Surrogate-model predictions

Pm-3m CsBr(110) on Pnma LaLuO3(100) was studied in estimated r2SCAN+rVV10, where its work of separation equals 0.68 J/m².
Nb3B2(110)/LaZn(110) was studied in estimated r2SCAN+rVV10, where its work of separation equals 3.38 J/m².
Fm-3m AcH2(111) on Immm V3B4(001) was studied in estimated r2SCAN+rVV10, where its work of separation equals 1.99 J/m².
a film of Cu(111) on anti-CdI2-structured Nb2C(01−12) was studied in estimated r2SCAN+rVV10 (remark: this method has passed no lab check, and failed one on pairs that react), where its work of separation equals 3.13 J/m².